At the ML-r2SCAN level, TaSrSbO$_{4}$ [Pbcm] shows a Ranganathan–Ostoja-Starzewski anisotropy index of 2.49.